Surrogate-model predictions for materials that may not exist

Au1 Hf5 in No. 65 was studied in ML-r2SCAN meta-GGA, where its absorptive part of the interband relative permittivity at 5 eV equals 8.02.
Ca1 Co5 P2 in No. 71 was studied in ML-r2SCAN meta-GGA, where its resistivity × MFP, worst axis equals 26.1 ×10⁻¹⁶ Ω m².
Au(111) on MgAl2O4(001) (spinel structure) was studied in ML-r²SCAN+rVV10 (remark: this method failed a lab check), where its adhesion work (no more than twice the surface energy of the metal) equals 0.66 J/m².
N2 Pd1 Sc2 in No. 139 was studied in ML-r2SCAN meta-GGA, where its absorptive part of the interband relative permittivity at 0.5 eV equals 16.5.
Within ML-r2SCAN meta-GGA, Al3 As3 Be2 Te2 in No. 44 (temp. 300 K) is found to have a percentage contribution of four-phonon processes to the scattering of heat-carrying phonons of 8.9.
Within ML-r2SCAN meta-GGA, Rh3 Ru1 Sc1 V1 Zr16 in No. 99 is found to have a reflectance at 550 nm of 58.1 %.
the antifluorite K₂S(111)/rhombohedral MgAl₂Se₄(0001) heterojunction was studied in ML-r²SCAN+rVV10 with HSE06 band edges, where its conduction-band edge of K₂S above that of MgAl₂Se₄ equals 2.35 eV.
Bi2 Os1 Ti6 in No. 189 was studied in ML-r2SCAN meta-GGA, where its reflectance at 633 nm equals 51.6 %.